# Neural-network predictions for materials that may not exist

TeOF2 (space group P21); ML-r2SCAN; shear modulus: 13.9 GPa
MgNiO2 (space group R-3m); ML-r2SCAN+U; shear modulus: 119 GPa